Within ML-DFT-r2SCAN, tetragonal Ca8 Nb1 O16 Rh3 [I-42m, No. 121] is found to have an enthalpy of formation of -2.51 eV atom⁻¹.